## CsRhS3 [P-1, triclinic]
ML-r²SCAN+rVV10 results
average phonon frequency: 203 cm-1

## NiAu2GaO4 [P-3m1, trigonal]
ML-r²SCAN+U results
average phonon frequency: 323 cm-1

## Ba3AlO4F [I4/mcm, tetragonal]
ML-r2SCAN results
average phonon frequency: 267 cm-1

## ordered Rb3Ba1.5Ca1.5GaSb4 [P-1, triclinic]
ML-r²SCAN+rVV10 results
average phonon frequency: 95 cm-1

## Mg3Mo2O9 [P-1, triclinic]
ML-r2SCAN results
average phonon frequency: 395 cm-1

## LiHo4Ag3Se8 [P3m1, trigonal]
ML-r²SCAN+rVV10 results
average phonon frequency: 124 cm-1

## Rb3NiF7 [P4/mbm, tetragonal]
ML-r²SCAN+U results
average phonon frequency: 240 cm-1

## Na4Li8Mg2CuO9 [R3, rhombohedral]
ML-r2SCAN results
average phonon frequency: 367 cm-1